Neural-network predictions for materials that may not exist (not calculations):

| formula | space group | theory | phonon free energy at 600 K [meV atom⁻¹] |
|---|---|---|---|
| CsBr<sub>2</sub> | I4<sub>1</sub>/amd | ML-r2SCAN+rVV10 | -297 |